Wherever a method is named below, the value is a machine-learned estimate of what it would give, not a calculation or measurement. Some random noise has been added.

The entry for one vanadium atom in an interstitial position sitting between the Eu film and the SiGe(001) surface (remark: an idealized interface) records the estimated r2SCAN dopant segregation energy (best interface site relative to the semiconductor interior, negative if the interface is preferred) as -2.58 eV.
We report the estimated r2SCAN best-site segregation energy for one B atom in an interstitial position at the interface of amorphous Ga2O3 on Ge(001) (remark: an idealized interface; a learned potential made the glass) as -5.2 eV.
The estimated r2SCAN dopant segregation energy for interstitial Au at the interface of Si(001) with an overlayer of Sr (fcc) (remark: an idealized interface) is -4.47 eV.
If estimated r2SCAN is used for one Sb atom in place of a host Si atom at the junction of Gd (hcp) and Si(001) (remark: an idealized interface), the resulting bulk-to-interface transfer energy (dopant energy at the best interface site minus that in the semiconductor) is -1.31 eV.
When Ru at an interstitial site at the boundary between Si(001) and a film of Ta (remark: an idealized interface) is treated with estimated r2SCAN, the dopant segregation energy (positive if the dopant prefers the semiconductor interior to every interface site) is -2.5 eV.
Next is the Ti_i defect sitting between the PdGa5 (relaxed from COD 1522867) film and the Si(001) surface (remark: an idealized interface), where estimated r2SCAN puts the segregation energy per dopant atom at -1.4 eV.
Evaluating the minimum segregation energy (interface minus semiconductor interior, at the most favourable site) for Te occupying one Si site at the plane of contact between TiGa3 and Si(001) (remark: an idealized interface) with estimated r2SCAN gives -1.5 eV.
For substitutional Be at an interface site in the GdSi2/Si(110) stack (remark: an idealized interface), we find the estimated r2SCAN dopant segregation energy (best interface site relative to the semiconductor interior, negative if the interface is preferred) to be -1.77 eV.
With the estimated r2SCAN functional, the dopant segregation energy (best interface site relative to the semiconductor interior, negative if the interface is preferred) for Ga at a site normally held by Si at the junction of Mo3Ge (A15) and Si(001) (remark: an idealized interface) works out to -0.85 eV.
Question: For a single Nb interstitial sitting between the Er5Si3 film and the Si(001) surface (remark: an idealized interface), what is the best-site segregation energy (interface minus semiconductor interior) in estimated r2SCAN? Answer: about -2.2 eV.
As for an interface between NiAs2 and Ge(001) containing the Sc interstitial (remark: an idealized interface), the energy of segregation (dopant at the optimal interface site minus dopant in the semiconductor) with estimated r2SCAN comes out at -2.79 eV.
